Surrogate-model predictions

Within ML-estimated r2SCAN+rVV10, Ta3S2 (010) [Aem2] with a Pt5Se4 (001) [P21/c] overlayer is found to have a separation work of 0.46 J/m2. Within ML-estimated r2SCAN+rVV10, TaN (11-20) [P-62m] with a CoPt (100) [P4/mmm] overlayer is found to have a separation work of 2.85 J/m2. I4/mmm Na4OI2(001) on Fm-3m SrTe(100) was studied in ML-estimated r2SCAN+rVV10, where its separation work equals 0.51 J/m2. Within ML-estimated r2SCAN+rVV10, Im-3m Mo(111) on Pm-3m LaB6(111) is found to have a separation work of 2.93 J/m2.